Approximate values: calculated results with some random noise added.

Note that the approximate r2SCAN (Ansatz, on a learned potential's structure, coarse mesh) grain boundary segregation energy per defect for the Cu Σ3(111) GB with O substituting for Cu at the tight site in a 7× supercell is -0.03 eV.
For a system consisting of a Σ = 11 (113) grain boundary in iridium modeled in a 2-fold cell with an interstitial nitrogen impurity at site 1, the approximate LDA (Quantum ESPRESSO, on a learned potential's structure) grain boundary segregation energy per defect is 0.38 eV.
In this work, the grain boundary segregation energy per defect for the Σ11(113) Cu GB with co-segregated S (interstitial position 2) and O (small-volume substitutional site) in a 2-fold cell at the approximate DFT (r2SCAN) level is about -0.08 eV.
Using approximate r2SCAN (Ansatz, on a learned potential's structure, mesh ang: 32), we find that the grain boundary segregation energy per defect for a Ru (20-21) grain boundary with interstitial P at site 1 and substitutional O at the loose site is -1.43 eV.
Within approximate DFT (r2SCAN), the grain boundary segregation energy per defect for the Mo Σ17(410) GB with a tight-site vacancy comes to -3.3 eV.
This section concerns a Σ11(332) grain boundary in Mo with S for its roomy atom and S for its tight atom, whose grain boundary segregation energy per defect in approximate DFT (r2SCAN) is -1.72 eV.
Approximate LDA (Quantum ESPRESSO, on a learned potential's structure) | a Σ17(410) Cu grain boundary co-doped with C (interstitial site 2 + open substitutional site) and S (tight substitutional site) | grain boundary segregation energy per defect | about -1.0 eV
Next is a (31-40) Ru GB with O solute in interstitial void 1, where approximate LDA (VASP, on a learned potential's structure, mesh ang: 32) puts the grain boundary segregation energy per defect at about -1.98 eV.
The grain boundary segregation energy per defect obtained with approximate r2SCAN (VASP, on a learned potential's structure, cutoff ev: 450, grain ang: 16, mesh ang: 32, relaxed ang: 11, semicore: True) for a Mo Σ3(111) grain boundary with a vacancy at the tight site is about -3.32 eV.
For the S-doped Rh Σ11(113) grain boundary (substitution at the loose site), the grain boundary segregation energy per defect expected from approximate r2SCAN (VASP, on a learned potential's structure, coarse mesh) is -0.74 eV.
Turning to a Σ3(111) grain boundary in W with its roomy atom taken out and its tight atom taken out, the approximate r2SCAN (Ansatz, relaxing) grain boundary segregation energy per defect amounts to about -3.9 eV.
The short answer is that the approximate LDA (VASP, on a learned potential's structure, spin orbit: True) grain boundary segregation energy per defect for a Σ19 grain boundary on the (331) plane of iridium with phosphorus in interstitial hole 1 is about -1.9 eV.
With approximate DFT (r2SCAN), the grain boundary segregation energy per defect for a Σ3(112) GB in Mo with O segregated to the large-volume substitutional site is -1.9 eV.
Note that the approximate r2SCAN (VASP, on a learned potential's structure, mesh ang: 32) grain boundary segregation energy per defect for a (21-30) Ru GB with C solute in interstitial void 1 is -1.69 eV.
The approximate DFT (r2SCAN) data give the grain boundary segregation energy per defect for a (20-21) grain boundary in Ru with O in hole 1 as -1.1 eV.
The predicted grain boundary segregation energy per defect for a Σ5(310) grain boundary in iridium with silicon segregated to interstitial site 1, using approximate r2SCAN (Ansatz, on a learned potential's structure, mesh ang: 32, spin orbit: True), is -1.4 eV.
For a (11-21) Ru GB with O solute in interstitial void 2, the grain boundary segregation energy per defect at the approximate DFT (r2SCAN) level of theory is -1.39 eV.
